Properties predicted by machine learning for known or invented materials (not first-principles results)

ML-r²SCAN predicts that the (110) surface of KAgCrO4 (space group P21/m) has a r²SCAN adsorption energy of CO of -0.44 eV.

an ML model of the study of adsorption in HSE06+D4 (starting from r²SCAN's structures) predicts that the W6Pd2V9Ti3(0 0 1) surface (space group #63) has an O adsorption energy (HSE06+D4) of -2.86 eV.

an ML model of the study of adsorption in HSE06+D4 (starting from r²SCAN's structures) gives the MoZr(0 1 0) surface (space group #65) a ΔE_ads(OH) at the HSE06-D4 level of -2.21 eV.

ML-r²SCAN predicts that the (101) surface of BiInSeS2 (space group Pnma) has an oxygen adsorption energy calculated with the r²SCAN functional of 1.46 eV.

ML-RPBE predicts that the Ga4LaCa(0 1 0) surface (space group #71) has a RPBE-calculated hydrogen adsorption energy ΔE_H* of -0.34 eV.

an ML model of the study of adsorption in HSE06 (starting from r²SCAN's structures) predicts that the Zr3CuN4(11-20) surface (space group #156) has an E_ads(S) from HSE06 of -1.85 eV.

an ML model of the study of adsorption in HSE06 (starting from r²SCAN's structures) gives the TiGeZn4(0 1 1) surface (space group #51) an E_ads(N) from HSE06 of -1.06 eV.

an ML model of the study of adsorption in HSE06+D4 (starting from r²SCAN+rVV10's structures) predicts that the BiCe3K4Se8(11-23) surface (space group #166) has a S adsorption energy (HSE06+D4) of -0.73 eV.

ML-r²SCAN gives the (110) surface of Pa3Sb (space group P42/n) a hydrogen adsorption energy calculated with the r²SCAN functional of -0.81 eV.

ML-RPBE gives the Pt6Co3Al16Sc2Zr3(0 0 1) surface (space group #42) a RPBE-calculated oxygen adsorption energy ΔE_O* of -1.83 eV.

an ML model of the study of adsorption in HSE06+D4 (starting from r²SCAN's structures) predicts that the (001) surface of La2O5In2 (space group P4/mmm) has a H adsorption energy (HSE06+D4) of -0.45 eV.

ML-RPBE predicts that the Ga3Mg2Sb2(0001) surface (space group #160) has a *NH adsorption energy ΔE from RPBE of -0.06 eV.

ML-RPBE gives the (110) surface of Ir2Nb3 (space group Immm) a RPBE-calculated carbon adsorption energy ΔE_C* of 1.02 eV.

ML-RPBE predicts that the (0001) surface of HfFe (space group R-3m) has a RPBE-calculated hydrogen adsorption energy ΔE_H* of -0.78 eV.

ML-r²SCAN gives the (112) surface of Ag4O3 (space group I41/amd) a nitrogen adsorption energy calculated with the r²SCAN functional of 1.56 eV.

an ML model of the study of adsorption in HSE06+D4 (starting from r²SCAN+rVV10's structures) gives the In4BeSb4S(11-20) surface (space group #160) an O adsorption energy (HSE06+D4) of 0.21 eV.

an ML model of the study of adsorption in HSE06 (starting from r²SCAN's structures) gives the Au4Th3Si4(0 1 3) surface (space group #71) an E_ads(O) from HSE06 of -2.06 eV.

ML-BEEF-vdW, on RPBE's structures gives the Al3As(1 1 0) surface (space group #223) an E_ads(N) from BEEF-vdW of -0.99 eV.

ML-BEEF-vdW, on RPBE's structures predicts that the Ge3Te4(01-111) surface (space group #166) has a BEEF-vdW adsorption energy of CO of -0.09 eV.

ML-RPBE predicts that the RhAg3Cu8La15Sr(2 2 1) surface (space group #65) has a RPBE-calculated hydrogen adsorption energy ΔE_H* of -0.69 eV.

ML-RPBE predicts that the Al2W3I(1 1 0) surface (space group #213) has a RPBE-calculated hydrogen adsorption energy ΔE_H* of -0.54 eV.

an ML model of the study of adsorption in HSE06+D4 (starting from r²SCAN+rVV10's structures) gives the (0001) surface of SrZnAsF (space group R-3m) a H adsorption energy (HSE06+D4) of 1.07 eV.

an ML model of the study of adsorption in HSE06+D4 (starting from r²SCAN's structures) gives the PdIr(0 0 1) surface (space group #12) a H adsorption energy (HSE06+D4) of -0.52 eV.

ML-r²SCAN predicts that the (010) surface of In3AsSe2 (space group Immm) has a chlorine adsorption energy calculated with the r²SCAN functional of -0.49 eV.

an ML model of the study of adsorption in HSE06+D4 (starting from r²SCAN+rVV10's structures) predicts that the SnY4Te3(1 1 0) surface (space group #139) has a H adsorption energy (HSE06+D4) of -0.14 eV.

an ML model of the study of adsorption in HSE06+D4 (starting from r²SCAN+rVV10's structures) gives the Pd2FeSe(0 0 1) surface (space group #123) an O adsorption energy (HSE06+D4) of 1.83 eV.

ML-RPBE predicts that the SiVB2O6(0 1 0) surface (space group #36) has a RPBE-calculated carbon adsorption energy ΔE_C* of 4.12 eV.

an ML model of the study of adsorption in HSE06+D4 (starting from r²SCAN+rVV10's structures) gives the Zn2IrTi(1 0 0) surface (space group #225) a ΔE_ads(CO) at the HSE06-D4 level of -1.98 eV.

an ML model of the study of adsorption in HSE06 (starting from r²SCAN's structures) gives the RhZrSi(1 0 1) surface (space group #62) an energy of adsorption of NH3 from the Heyd–Scuseria–Ernzerhof (HSE06) functional of -1.22 eV.

ML-RPBE gives the SnZn2Pt5(1 2 0) surface (space group #55) a RPBE-calculated oxygen adsorption energy ΔE_O* of 1.22 eV.

an ML model of the study of adsorption in HSE06+D4 (starting from r²SCAN+rVV10's structures) predicts that the Hf2B(1 1 1) surface (space group #60) has a S adsorption energy (HSE06+D4) of -3.88 eV.

ML-BEEF-vdW, on RPBE's structures predicts that the Ni4Fe3(0 1 1) surface (space group #71) has an E_ads(H) from BEEF-vdW of -0.45 eV.